# Approximate values from a learned model for possibly hypothetical materials

ML-r²SCAN gives an amorphous SiO2/HfO2 gate stack with 75% Gd–25% Pr oxide dipole layer (remark: a learned potential made the glass; this method failed a lab check; the HfO2 is largely crystalline) a threshold voltage shift of -0.50 V.
ML-r²SCAN predicts that an amorphous SiO2/HfO2 gate stack with 75% Gd–25% Nb oxide dipole layer (remark: a learned potential made the glass; this method failed a lab check; the HfO2 is largely crystalline) has a threshold voltage shift of -0.30 V.
ML-r²SCAN predicts that an amorphous SiO2/HfO2 gate stack with 50% La–50% Ra oxide dipole layer (remark: a learned potential made the glass; this method failed a lab check; the HfO2 is largely crystalline) has a threshold voltage shift of -0.92 V.
ML-r²SCAN gives an amorphous SiO2/HfO2 gate stack with 75% Sn–25% Pr oxide dipole layer (remark: a learned potential made the glass; this method failed a lab check; the HfO2 is largely crystalline) a threshold voltage shift of -0.18 V.
ML-r²SCAN gives amorphous SiO2/HfO2 with an oxide layer of 75% Ti and 25% Ge (remark: a learned potential made the glass; this method failed a lab check; the HfO2 is largely crystalline) a threshold voltage shift of -0.08 V.
ML-r²SCAN gives amorphous SiO2/HfO2 with an oxide layer of 50% Ca and 50% Ta (remark: a learned potential made the glass; this method failed a lab check; the HfO2 is largely crystalline) a threshold voltage shift of -0.47 V.
ML-r²SCAN gives the a-SiO2/tungsten oxide/a-HfO2 heterostructure (remark: a learned potential made the glass; this method failed a lab check; the HfO2 is largely crystalline) a threshold voltage shift of -0.22 V.
ML-r²SCAN predicts that an amorphous SiO2/HfO2 gate stack with 50% Ce–50% La oxide dipole layer (remark: a learned potential made the glass; this method failed a lab check; the HfO2 is largely crystalline) has a threshold voltage shift of -0.54 V.
ML-r²SCAN predicts that an amorphous SiO2/HfO2 gate stack with 50% Ba–50% Pm oxide dipole layer (remark: a learned potential made the glass; this method failed a lab check; the HfO2 is largely crystalline) has a threshold voltage shift of -1.02 V.
ML-r²SCAN predicts that an amorphous SiO2/HfO2 gate stack with 75% Pa–25% B oxide dipole layer (remark: a learned potential made the glass; this method failed a lab check; the HfO2 is largely crystalline) has a threshold voltage shift of -0.23 V.
ML-r²SCAN predicts that amorphous SiO2/HfO2 with an oxide layer of 75% Al and 25% Ta (remark: a learned potential made the glass; this method failed a lab check; the HfO2 is largely crystalline) has a threshold voltage shift of 0.15 V.
ML-r²SCAN predicts that amorphous SiO2/HfO2 with an oxide layer of 75% Y and 25% P (remark: a learned potential made the glass; this method failed a lab check; the HfO2 is largely crystalline) has a threshold voltage shift of -0.34 V.
ML-r²SCAN gives amorphous SiO2/HfO2 with an oxide layer of 50% Sr and 50% U (remark: a learned potential made the glass; this method failed a lab check; the HfO2 is largely crystalline) a threshold voltage shift of -0.48 V.
ML-r²SCAN predicts that the a-SiO2/thorium oxide/a-HfO2 heterostructure (remark: a learned potential made the glass; this method failed a lab check; the HfO2 is largely crystalline) has a threshold voltage shift of -0.41 V.
ML-r²SCAN gives an amorphous SiO2/HfO2 gate stack with 50% Ge–50% Sc oxide dipole layer (remark: a learned potential made the glass; this method failed a lab check; the HfO2 is largely crystalline) a threshold voltage shift of -0.09 V.
ML-r²SCAN predicts that an amorphous SiO2/HfO2 gate stack with 75% Gd–25% Ho oxide dipole layer (remark: a learned potential made the glass; this method failed a lab check; the HfO2 is largely crystalline) has a threshold voltage shift of -0.42 V.